# Values estimated by a neural network for possibly hypothetical materials (not calculations)

a-Al23.2Sc14.2Sr3.3O59.3 by ML-r2SCAN meta-GGA (remark: a learned potential made the glass) -> ΔE_form -3.33 eV atom⁻¹
a-Si24.9Mg17.3O39.3N18.5 by ML-r2SCAN meta-GGA (remark: a learned potential made the glass) -> ΔE_form -2.28 eV atom⁻¹
a-Si26.1La6Y5.2O50.2N12.5 by ML-r2SCAN meta-GGA (remark: a learned potential made the glass) -> ΔE_form -2.75 eV atom⁻¹
a-GeAsTeSe (atomic ratio Ge:As:Te:Se = 28:7:28:37) by ML-r2SCAN+D3 (remark: a learned potential made the glass) -> ΔE_form -0.05 eV atom⁻¹
a-Si32.7Sr1O66.3 by ML-r2SCAN meta-GGA (remark: a learned potential made the glass) -> ΔE_form -2.93 eV atom⁻¹
amorphous Si45Pt44Sc11 oxynitride with 23% N by ML-r2SCAN meta-GGA (remark: a learned potential made the glass) -> ΔE_form -2.11 eV atom⁻¹
a-GaGeSbSe (atomic ratio Ga:Ge:Sb:Se = 7:42:10:41) by ML-r2SCAN+D3 (remark: a learned potential made the glass) -> ΔE_form -0.12 eV atom⁻¹
a-Mg47.1Sr7O29.4N16.5 by ML-r2SCAN meta-GGA (remark: a learned potential made the glass) -> ΔE_form -1.91 eV atom⁻¹
a-GeAsTeSe (atomic ratio Ge:As:Te:Se = 13:25:25:37) by ML-r2SCAN+D3 (remark: a learned potential made the glass) -> ΔE_form -0.01 eV atom⁻¹
amorphous Si37Ti35Al28 oxynitride with 28% N by ML-r2SCAN meta-GGA (remark: a learned potential made the glass) -> ΔE_form -2.43 eV atom⁻¹
a-Al17.5La7.3Ta6.5Si5.1O63.6 by ML-r2SCAN meta-GGA (remark: a learned potential made the glass) -> ΔE_form -3.22 eV atom⁻¹
a-Si26.2Ti10.2O45.2N18.4 by ML-r2SCAN meta-GGA (remark: a learned potential made the glass) -> ΔE_form -2.32 eV atom⁻¹
a-Ti22.6Si13.3O48.7N15.4 by ML-r2SCAN meta-GGA (remark: a learned potential made the glass) -> ΔE_form -2.43 eV atom⁻¹
a-AsSe (atomic ratio As:Se = 41:59) by ML-r2SCAN+D3 (remark: a learned potential made the glass) -> ΔE_form -0.02 eV atom⁻¹
melt-quenched amorphous As-S-Ga (40 at.% S and 5 at.% Ga, balance As) by ML-r2SCAN+D3 (remark: a learned potential made the glass) -> ΔE_form -0.06 eV atom⁻¹
a-GaGeTe (atomic ratio Ga:Ge:Te = 4:13:83) by ML-r2SCAN+D3 (remark: a learned potential made the glass) -> ΔE_form 0.05 eV atom⁻¹
amorphous Si86Mg7Ti7 oxide by ML-r2SCAN meta-GGA (remark: a learned potential made the glass) -> ΔE_form -2.93 eV atom⁻¹
melt-quenched amorphous SiAlON (31.4 at.% Si, 6.9 at.% Al, 38.9 at.% O and 22.8 at.% N) by ML-r2SCAN meta-GGA (remark: a learned potential made the glass) -> ΔE_form -2.15 eV atom⁻¹
a-AsTe (atomic ratio As:Te = 29:71) by ML-r2SCAN+D3 (remark: a learned potential made the glass) -> ΔE_form 0.12 eV atom⁻¹
a-Sr31.7Si15.6O32.1N20.5 by ML-r2SCAN meta-GGA (remark: a learned potential made the glass) -> ΔE_form -2.25 eV atom⁻¹
a-SiAsTe (atomic ratio Si:As:Te = 15:46:39) by ML-r2SCAN+D3 (remark: a learned potential made the glass) -> ΔE_form 0.08 eV atom⁻¹
a-GeSiSe (atomic ratio Ge:Si:Se = 31:11:58) by ML-r2SCAN+D3 (remark: a learned potential made the glass) -> ΔE_form -0.22 eV atom⁻¹
a-Mg29.3Si14.4O52.3N3.9 by ML-r2SCAN meta-GGA (remark: a learned potential made the glass) -> ΔE_form -2.77 eV atom⁻¹
a-SiAsSe (atomic ratio Si:As:Se = 27:7:66) by ML-r2SCAN+D3 (remark: a learned potential made the glass) -> ΔE_form -0.33 eV atom⁻¹